Surrogate-model predictions for known or invented materials (not calculations).

1. Mg₄PtAs (Immm): ML-r²SCAN total DOS at the Fermi energy calculated with SOC 0.29 per eV per atom
2. molybdenum tetrasulfide (C2/c), fluorine atom occupying a sulfur lattice site, at the chemical potential limit most favorable to the defect: ML-r2SCAN+rVV10 with HSE06 band edges (remark: further charges may be stable) E_form at the VBM (q = +1) 1.0 eV
3. R-3m NaInSe2(10-14) on R3m GeTe(11-20): ML-r2SCAN+rVV10 with HSE06 band edges conduction band offset (NaInSe₂ relative to GeTe) -0.4 eV
4. La₂RhTa₃Sn₄ (I4mm): ML-r²SCAN maximum plasma frequency 2.9 eV